1. SbTe3 in P4/mmm, (001) surface: ML-DFT-r2SCAN E$_{surf}$ 0.17 J/m²